Machine-learning estimates, not calculations

{"formula": "niobium nitride (10-10) [P-6m2]/bismuth oxyfluoride (001) [P4/nmm]", "xc": "ML-r2SCAN+rVV10", "remark": "this method failed a lab check: work of separation", "work of separation (WoS) [J m-2]": 0.57}
{"formula": "I4/mcm TiSb2(112) on P63/mmc Mo2GaC(0001)", "xc": "ML-r2SCAN+rVV10", "work of separation (WoS) [J m-2]": 3.49}
{"formula": "yttrium disilicide (10-11) [P6/mmm]/Nb5N6(10-12) [P63/mcm]", "xc": "ML-r2SCAN+rVV10", "work of separation (WoS) [J m-2]": 1.78}
{"formula": "lanthanum antimonide (100) [Fm-3m]/strontium sulfide (100) [Fm-3m]", "xc": "ML-r2SCAN+rVV10", "remark": "this method failed a lab check: work of separation", "work of separation (WoS) [J m-2]": 0.39}